Approximate values: calculated results with some random noise added.

If approximate r2SCAN+rVV10 is used for an InP(111)B/InSe(0001) (P63/mmc) stack, the resulting ideal work of separation is 0.2 J m-2.
Property: ideal work of separation; system: a Lu2O3(100)/AgTaF6(001) stack; approximate r2SCAN+rVV10 value: 2.02 J m-2.
The short answer is that the approximate r2SCAN+rVV10 ideal work of separation for P63/mmc Sr(0001) on Fd-3m ZrMo2(100) is about 2.31 J m-2.
For Li(110) on a W2C(111) substrate, approximate r2SCAN+rVV10 gives the ideal work of separation as 2.18 J m-2.
Approximate r2SCAN+rVV10 predicts the ideal work of separation for a TaN(10-10) (P-6m2)/KTbS2(10-14) stack (remark: this method failed a lab check: work of separation) to be 0.6 J m-2.
Approximate r2SCAN+rVV10 predicts the ideal work of separation for a TaTe2(20-1)/PbSe(110) stack (remark: this method failed a lab check: work of separation) to be about 0.2 J m-2.
The approximate r2SCAN+rVV10 result for the ideal work of separation of a Cr2AlC(0001)/Ti2AlC(0001) stack is 5.09 J m-2.
The approximate r2SCAN+rVV10 result for the ideal work of separation of a MgSe(100)/KLaS2(10-14) stack is about 0.87 J m-2.
If approximate r2SCAN+rVV10 is used for a trigonal Si3N4(10-10)/Bi2Te3(0001) stack, the resulting ideal work of separation is about 0.44 J m-2.
The ideal work of separation for Ru(0001) on Li3PO4(010) (lithiophosphate structure) (remark: this method failed a lab check: a work of adhesion's change between two substrates), according to approximate r2SCAN+rVV10, is 1.08 J m-2.
Next is a CsHgF3(110)/AgGaTe2(101) stack, where approximate r2SCAN+rVV10 puts the ideal work of separation at 1.72 J m-2.
